Machine-learning estimates, not calculations

Compound  Theory  Work of separation (WoS) [J m⁻²]
LaCu2 (10-11)/Cu6Sn5 (001) interface  estimated r²SCAN+rVV10  2.25
SiGe (110)/Na2HgO2 (001) interface  estimated r²SCAN+rVV10  0.33